Machine-learning estimates for known or invented materials:

ML-r2SCAN+rVV10 run on melt-quenched amorphous (Ti₀.₈Hf₀.₂)O₂ (remark: a learned potential made the glass) finished: mean cationic coordination number ⟨CN⟩ = 5.86
ML-r2SCAN+rVV10 run on melt-quenched amorphous Hf₁₈.₂Zr₉.₁Ta₅.₂O₆₇.₅ (remark: a learned potential made the glass) finished: mean cationic coordination number ⟨CN⟩ = 6.41
ML-r2SCAN+rVV10 run on melt-quenched amorphous Ti-doped Al₂O₃ (13 cation % Ti) (remark: a learned potential made the glass) finished: mean cationic coordination number ⟨CN⟩ = 4.76
ML-r2SCAN+rVV10 run on melt-quenched amorphous Sn/Si-doped In₂O₃ (14 cation % Sn and 10 cation % Si) (remark: a learned potential made the glass) finished: mean cationic coordination number ⟨CN⟩ = 5.52
ML-r2SCAN+rVV10 run on melt-quenched amorphous Si₂₇Y₆.₇Ca₃.₇O₅₁.₉N₁₀.₆ (remark: a learned potential made the glass) finished: mean cationic coordination number ⟨CN⟩ = 4.62
ML-r2SCAN+rVV10 run on melt-quenched amorphous Zn₁₇.₆Sn₁₁Ge₁₀.₆O₆₀.₈ (remark: a learned potential made the glass) finished: mean cationic coordination number ⟨CN⟩ = 4.81
ML-r2SCAN+rVV10 run on amorphous B54Si25P21 oxide (remark: a learned potential made the glass) finished: mean cationic coordination number ⟨CN⟩ = 3.54
ML-r2SCAN+rVV10 run on melt-quenched amorphous Ta₂₀Si₈.₆Sr₂.₂O₆₉.₃ (remark: a learned potential made the glass) finished: mean cationic coordination number ⟨CN⟩ = 5.24
ML-r2SCAN+rVV10 run on melt-quenched amorphous Ta-doped TeO₂ (13 cation % Ta) (remark: a learned potential made the glass) finished: mean cationic coordination number ⟨CN⟩ = 4.30
ML-r2SCAN+rVV10 run on melt-quenched amorphous Hf₂₂.₈La₁₁.₂Si₄.₆O₄₀.₅N₂₀.₈ (remark: a learned potential made the glass) finished: mean cationic coordination number ⟨CN⟩ = 5.89
ML-r2SCAN+rVV10 run on amorphous Si72As20Al8 oxide (remark: a learned potential made the glass) finished: mean cationic coordination number ⟨CN⟩ = 4.04
ML-r2SCAN+rVV10 run on melt-quenched amorphous Zn₂₃.₆Ga₉.₉Si₉.₄O₅₇.₂ (remark: a learned potential made the glass) finished: mean cationic coordination number ⟨CN⟩ = 4.22
ML-r2SCAN+rVV10 run on amorphous Co83Al17 oxynitride with 5% N (remark: a learned potential made the glass) finished: mean cationic coordination number ⟨CN⟩ = 4.63
ML-r2SCAN+rVV10 run on amorphous Te84P16 oxide (remark: a learned potential made the glass) finished: mean cationic coordination number ⟨CN⟩ = 4.15
ML-r2SCAN+rVV10 run on melt-quenched amorphous (Ge₀.₇₄Si₀.₁₅Ti₀.₁₁)O₂ (remark: a learned potential made the glass) finished: mean cationic coordination number ⟨CN⟩ = 4.06
ML-r2SCAN+rVV10 run on melt-quenched amorphous Sn₁₃.₄In₁₁.₉Ga₇.₁Y₄.₉O₆₂.₇ (remark: a learned potential made the glass) finished: mean cationic coordination number ⟨CN⟩ = 5.65
ML-r2SCAN+rVV10 run on melt-quenched amorphous Ca₂₁.₇Zn₁₄Te₉.₅O₅₄.₈ (remark: a learned potential made the glass) finished: mean cationic coordination number ⟨CN⟩ = 4.91
ML-r2SCAN+rVV10 run on amorphous P82Lu12La6 oxynitride with 50% N (remark: a learned potential made the glass) finished: mean cationic coordination number ⟨CN⟩ = 4.43
ML-r2SCAN+rVV10 run on melt-quenched amorphous Zr₁₂.₂In₉.₇Sn₈.₉Ga₅O₆₄.₂ (remark: a learned potential made the glass) finished: mean cationic coordination number ⟨CN⟩ = 5.83
ML-r2SCAN+rVV10 run on amorphous Hf91Y9 oxide (remark: a learned potential made the glass) finished: mean cationic coordination number ⟨CN⟩ = 6.46
ML-r2SCAN+rVV10 run on melt-quenched amorphous Ti₁₉.₆Ba₁₁.₉B₆.₉O₆₁.₅ (remark: a learned potential made the glass) finished: mean cationic coordination number ⟨CN⟩ = 5.83
ML-r2SCAN+rVV10 run on melt-quenched amorphous Ta-doped Al₂O₃ (18 cation % Ta) (remark: a learned potential made the glass) finished: mean cationic coordination number ⟨CN⟩ = 4.85
ML-r2SCAN+rVV10 run on amorphous Se68Sr32 oxide (remark: a learned potential made the glass) finished: mean cationic coordination number ⟨CN⟩ = 4.98
ML-r2SCAN+rVV10 run on melt-quenched amorphous Ti₁₆.₁Y₁₄.₇Hf₅O₆₄.₂ (remark: a learned potential made the glass) finished: mean cationic coordination number ⟨CN⟩ = 6.26
ML-r2SCAN+rVV10 run on melt-quenched amorphous B₂₉.₈Al₈.₇Zr₁.₂O₆₀.₂ (remark: a learned potential made the glass) finished: mean cationic coordination number ⟨CN⟩ = 3.44
ML-r2SCAN+rVV10 run on melt-quenched amorphous Sn₁₁.₇Si₁₁.₇W₇.₄O₆₉.₁ (remark: a learned potential made the glass) finished: mean cationic coordination number ⟨CN⟩ = 4.82
ML-r2SCAN+rVV10 run on melt-quenched amorphous Ta₁₇Ba₆.₆Ti₄.₄W₃.₅O₆₈.₅ (remark: a learned potential made the glass) finished: mean cationic coordination number ⟨CN⟩ = 6.15
ML-r2SCAN+rVV10 run on melt-quenched amorphous Nb₁₉.₈Al₈.₅Hf₃.₁O₆₈.₆ (remark: a learned potential made the glass) finished: mean cationic coordination number ⟨CN⟩ = 5.39
ML-r2SCAN+rVV10 run on amorphous Hf71Ti17La12 oxide (remark: a learned potential made the glass) finished: mean cationic coordination number ⟨CN⟩ = 6.40
ML-r2SCAN+rVV10 run on amorphous Nb41Hf36Ag23 oxide (remark: a learned potential made the glass) finished: mean cationic coordination number ⟨CN⟩ = 5.92
ML-r2SCAN+rVV10 run on amorphous Si47Zr37Hf16 oxide (remark: a learned potential made the glass) finished: mean cationic coordination number ⟨CN⟩ = 5.10
ML-r2SCAN+rVV10 run on melt-quenched amorphous Zr₁₈.₄Sn₁₁.₆Ga₄.₁O₆₆ (remark: a learned potential made the glass) finished: mean cationic coordination number ⟨CN⟩ = 6.07